Estimated by a model fitted to DFT

{"formula": "monoclinic HfO2", "case": "Ba–K complex (Ba_Hf–K_Hf)", "xc": "ML-HSE06 hybrid DFT", "complex binding energy for Ba_Hf[0] + K_Hf[−1] ⇌ (Ba_Hf–K_Hf)[−1] (positive means attraction) [eV]": 2.07}
{"formula": "α-Al2O3", "sg": "R-3c", "case": "As–Zr complex (As_Al–Zr_Al)", "xc": "ML-estimated HSE06 hybrid DFT", "complex binding energy for neutral pair from neutral constituents (positive means attraction) [eV]": 1.27}
{"formula": "monoclinic ZrO2", "case": "S–W complex (S_O–W_Zr)", "xc": "estimated HSE06 hybrid DFT", "complex binding energy for S_O[+2] + W_Zr[+2] ⇌ (S_O–W_Zr)[+4] (positive means attraction) [eV]": -0.48}
{"formula": "diamond cubic Si", "case": "In–Ta complex (In_Si–Ta_Si)", "xc": "surrogate HSE06 hybrid DFT", "complex binding energy for Fermi level at the conduction band minimum (positive means attraction) [eV]": 0.68}
{"formula": "zircon-type HfSiO4", "case": "Ga–Mo complex (Ga_Si–Mo_Si)", "xc": "ML-predicted HSE06 hybrid DFT", "complex binding energy for Ga_Si[−1] + Mo_Si[−1] ⇌ (Ga_Si–Mo_Si)[−2] (positive means attraction) [eV]": -0.27}
{"formula": "anatase (TiO2)", "case": "Ni–Li complex (Ni_Ti–Li_i)", "xc": "surrogate HSE06 hybrid DFT", "complex binding energy for Ni_Ti[0] + Li_i[+1] ⇌ (Ni_Ti–Li_i)[+1] (positive means attraction) [eV]": 0.24}
{"formula": "2H-WSe2", "case": "Be–Na complex (Be_W–Na_W)", "xc": "ML-HSE06 hybrid DFT", "complex binding energy for Be_W[−1] + Na_W[−1] ⇌ (Be_W–Na_W)[−2] (positive means attraction) [eV]": 1.39}
{"formula": "cubic Y2O3", "sg": "Ia-3", "case": "La on Y's site next to N on O's site", "xc": "ML-HSE06 hybrid DFT", "complex binding energy for Fermi level in the middle of the gap (positive means attraction) [eV]": 0.09}
{"formula": "ceria (CeO2)", "case": "Al–W complex (Al_Ce–W_Ce)", "xc": "ML-predicted HSE06 hybrid DFT", "complex binding energy for neutral pair from neutral constituents (positive means attraction) [eV]": 2.63}
{"formula": "hexagonal La2O3", "case": "I–H complex (I_O–H_i)", "xc": "surrogate HSE06 hybrid DFT", "complex binding energy for I_O[+1] + H_i[−1] ⇌ (I_O–H_i)[0] (positive means attraction) [eV]": 0.51}
{"formula": "sphalerite (ZnS)", "case": "Be–I complex (Be_Zn–I_S)", "xc": "estimated HSE06 hybrid DFT", "complex binding energy for Be_Zn[0] + I_S[+1] ⇌ (Be_Zn–I_S)[+1] (positive means attraction) [eV]": 0.45}
{"formula": "tetragonal SrTiO3", "sg": "I4/mcm", "case": "Al–As complex (Al_Sr–As_Ti)", "xc": "estimated HSE06 hybrid DFT", "complex binding energy for Al_Sr[+1] + As_Ti[−1] ⇌ (Al_Sr–As_Ti)[0] (positive means attraction) [eV]": 0.21}
{"formula": "4H-SiC", "sg": "P63mc", "case": "As–vacancy complex (As_C–V_Si)", "xc": "ML-predicted HSE06 hybrid DFT", "complex binding energy for Fermi level in the middle of the gap (positive means attraction) [eV]": 3}
{"formula": "wurtzite AlN", "sg": "P63mc", "case": "Y–C complex (Y_Al–C_i)", "xc": "ML-predicted HSE06 hybrid DFT", "complex binding energy for Y_Al[0] + C_i[+4] ⇌ (Y_Al–C_i)[+4] (positive means attraction) [eV]": 0.47}
{"formula": "wurtzite GaN", "sg": "P63mc", "case": "Sc on Ga's site next to Ta on Ga's site", "xc": "ML-HSE06 hybrid DFT", "complex binding energy for neutral pair from neutral constituents (positive means attraction) [eV]": 0.28}
{"formula": "monoclinic InGaZnO4", "sg": "P2/m", "case": "As–Sn complex (As_Zn–Sn_Ga), ordered mixed crystal", "xc": "ML-predicted HSE06 hybrid DFT", "complex binding energy for neutral pair from neutral constituents (positive means attraction) [eV]": -0.27}
{"formula": "zinc-blende GaAs", "case": "Li–Mg complex (Li_Ga–Mg_Ga)", "xc": "estimated HSE06 hybrid DFT", "complex binding energy for Li_Ga[0] + Mg_Ga[−1] ⇌ (Li_Ga–Mg_Ga)[−1] (positive means attraction) [eV]": 0.18}
{"formula": "Si2N2O", "sg": "Cmc21", "case": "Ga on Si's site next to interstitial C", "xc": "ML-HSE06 hybrid DFT", "complex binding energy for Ga_Si[−1] + C_i[−2] ⇌ (Ga_Si–C_i)[−3] (positive means attraction) [eV]": -1.16}
{"formula": "monoclinic HfZrO4", "sg": "Pc", "case": "As–Y complex (As_Hf–Y_Zr), ordered mixed crystal", "xc": "ML-HSE06 hybrid DFT", "complex binding energy for neutral pair from neutral constituents (positive means attraction) [eV]": 3.55}
{"formula": "alpha-quartz SiO2", "case": "Na–vacancy complex (Na_Si–V_O)", "xc": "surrogate HSE06 hybrid DFT", "complex binding energy for Fermi level at the conduction band minimum (positive means attraction) [eV]": 1.17}
{"formula": "C", "sg": "Fd-3m", "case": "O on C's site next to Se on C's site", "xc": "ML-HSE06 hybrid DFT", "complex binding energy for O_C[0] + Se_C[+2] ⇌ (O_C–Se_C)[+2] (positive means attraction) [eV]": 2.84}
{"formula": "bixbyite In2O3", "sg": "Ia-3", "case": "H–H complex (H_i–H_i)", "xc": "ML-predicted HSE06 hybrid DFT", "complex binding energy for H_i[+1] + H_i[+1] ⇌ (H_i–H_i)[+2] (positive means attraction) [eV]": -0.28}
{"formula": "cubic BN", "case": "F–Sc complex (F_N–Sc_B)", "xc": "ML-HSE06 hybrid DFT", "complex binding energy for F_N[+2] + Sc_B[0] ⇌ (F_N–Sc_B)[+2] (positive means attraction) [eV]": 1.26}
{"formula": "monoclinic Ga2O3", "case": "F–Ni complex (F_i–Ni_i)", "xc": "surrogate HSE06 hybrid DFT", "complex binding energy for Fermi level at the host's own trapped hole's level (positive means attraction) [eV]": -0.09}
{"formula": "beta-Si3N4", "case": "Na–Mn complex (Na_Si–Mn_i)", "xc": "ML-HSE06 hybrid DFT", "complex binding energy for Na_Si[−1] + Mn_i[+1] ⇌ (Na_Si–Mn_i)[0] (positive means attraction) [eV]": 3.64}